{"compound": "Nd2ScAl3FeCu4", "space_group": "P-1", "method": "ML-PBEsol+SOC", "ρ(300 K) [μΩ·cm]": 103}
{"compound": "Ti4Al2In5", "space_group": "P2/m", "method": "ML-DFT (r2SCAN)", "predicted electronic band gap [eV]": 0.00}
{"compound": "Zn7Ni4P", "space_group": "P4/mmm", "system": "(103) surface", "method": "ML-RPBE", "E_ads(N) from RPBE [eV]": 0.51}
{"compound": "junction between GaAs and GeSn (Sn content 9.375%), pseudomorphic on GaAs(001)", "method": "ML-HSE06+SOC", "remark": "this method failed a lab check", "valence band offset (GaAs relative to Ge0.90625Sn0.09375) [eV]": -0.78}
{"compound": "RbRhO2 (0001) [R-3m] covered by YOF (0001)", "method": "ML-r2SCAN+rVV10 with HSE06 band edges", "valence band offset (YOF relative to RbRhO2) [eV]": -5.15}
{"compound": "(331) Ti14Zn2GeN18 surface", "space_group": "Fm-3m", "method": "ML-DFT (r2SCAN)", "adsorption energy E_ads of F at the r2SCAN level [eV]": -1.82}
{"compound": "TlSrVS5", "space_group": "C2/c", "system": "neutral S vacancy, S-rich", "method": "ML-DFT (r2SCAN)", "formation energy E_f [eV]": 0.46}
{"compound": "Li2MgSiSe4", "space_group": "Cm", "system": "neutral vacancy on the lithium sublattice, Li-rich chemical potentials", "method": "ML-DFT (r2SCAN)", "formation energy E_f [eV]": 3.14}
{"compound": "GeSb2Te4 (0001) covered by orthorhombic BaTiO3 (100)", "method": "ML-r2SCAN+rVV10 with HSE06 band edges", "valence band offset (BaTiO3 relative to GeSb2Te4) [eV]": -2.26}
{"compound": "Ni6TaSn", "space_group": "Cmm2", "method": "ML-DFT (r2SCAN)", "predicted electronic band gap [eV]": 0.00}
{"compound": "LaZrSc3TiAl", "space_group": "Imm2", "method": "ML-DFT (r2SCAN)", "intraband plasma frequency [eV]": 2.02}
{"compound": "NaBr (100)/NaCl (100) stack", "method": "ML-r2SCAN+rVV10", "remark": "this method failed a lab check", "ideal work of separation (W_sep) [J m-2]": 0.33}
{"compound": "Ti6SiPt5", "space_group": "C2/m", "method": "ML-DFT (r2SCAN)", "predicted electronic band gap [eV]": 0.00}
{"compound": "P21/c La2SiO5(010) on F-43m LiZnN(100)", "method": "ML-r2SCAN+rVV10 with HSE06 band edges", "valence band offset (La2SiO5 relative to LiZnN) [eV]": -3.11}
{"compound": "In0.1875Al0.3125Ga0.5As/GaAs0.375Sb0.625 on Ge(110)", "method": "ML-HSE06+SOC", "remark": "this method failed a lab check", "conduction band offset (GaAs0.375Sb0.625 relative to In0.1875Al0.3125Ga0.5As) [eV]": -0.12}
{"compound": "Si (111) with a Pt2Ge overlayer, with interfacial S", "method": "ML-r2SCAN with HSE06 band edges", "remark": "this method failed a lab check", "electron injection barrier [eV]": 0.51}
{"compound": "amorphous Si0.9Ga0.1O1.67N0.19 on monolayer WS2", "method": "ML-r2SCAN with hybrid band edges", "remark": "a learned potential made the glass; this method failed a lab check", "conduction band offset (Si0.9Ga0.1O1.67N0.19 relative to WS2) [eV]": 2.26}
{"compound": "NiRhBe6", "space_group": "Fm-3m", "method": "ML-DFT (r2SCAN)", "incompressibility [GPa]": 167}
{"compound": "amorphous Sb21Ga14S65", "method": "ML-r2SCAN+D3", "remark": "a learned potential made the glass", "formation energy per atom [eV/atom]": -0.33}
{"compound": "junction between β-(Al0.75Ga0.25)2O3 and β-(Al0.375Ga0.625)2O3, pseudomorphic on β-Al0.25In0.25Ga1.5O3(010)", "method": "an ML model of a dielectric-dependent hybrid+SOC", "remark": "this method failed a lab check", "conduction band offset (β-Al0.75Ga1.25O3 relative to β-Al1.5Ga0.5O3) [eV]": -0.68}
{"compound": "film of a-Zr0.9Mg0.1O1.9 on GaN", "method": "ML-r2SCAN with hybrid band edges", "remark": "a learned potential made the glass; this method failed a lab check", "conduction band offset (Zr0.9Mg0.1O1.9 relative to GaN) [eV]": 1.38}
{"compound": "La4FeNi", "space_group": "Immm", "method": "ML-r2SCAN, quasi-harmonic to first order", "mean linear thermal expansion coefficient at 300 K from r2SCAN [10⁻⁶/K]": 9.9}
{"compound": "La3Pd4Zn2", "space_group": "C2/m", "method": "ML-DFT (r2SCAN)", "intraband plasma frequency [eV]": 3.56}
{"compound": "BeSe (beryllium selenide)", "space_group": "F-43m", "method": "ML-r2SCANh", "total (electronic + ionic) dielectric constant": 7.2}
{"compound": "ZnSiP2 (zinc silicon diphosphide)", "space_group": "P3m1", "system": "vacancy on the phosphorus sublattice", "method": "ML-hybrid DFT (HSE06)", "remark": "further charges may be stable", "ε(−/0) − Ev [eV]": 0.50}
{"compound": "Ti3ZnN", "space_group": "Imm2", "method": "ML-DFT (LDA)", "G [GPa]": 92}
{"compound": "Cu3Sn (100)/SrZn2As2 (10-11) interface", "method": "ML-r2SCAN+rVV10 with HSE06 band edges", "remark": "this method failed a lab check", "electron injection barrier [eV]": 0.83}
{"compound": "Mg5SSe4", "space_group": "I-4m2", "method": "ML-G0W0 with spin-orbit coupling", "predicted electronic band gap [eV]": 4.52}
{"compound": "Bi2PtS5", "space_group": "C2/c", "method": "ML-DFT (r2SCAN)", "G [GPa]": 20.6}
{"compound": "Ba(BF4)2 (barium tetrafluoroborate)", "space_group": "C2/m", "method": "ML-r2SCAN+U+rVV10", "remark": "without LO-TO splitting", "highest-frequency Γ mode without LO–TO splitting [cm-1]": 1145}
{"compound": "β-titanium", "system": "dilute limit of Bi doping", "method": "ML-DFT (r2SCAN)", "solution energy referenced to the solute's elemental chemical potential [eV]": -0.63}
{"compound": "junction between InAs and Si, pseudomorphic on GaAs(001)", "method": "ML-HSE06+SOC", "remark": "this method failed a lab check", "valence band offset (InAs relative to Si) [eV]": 0.46}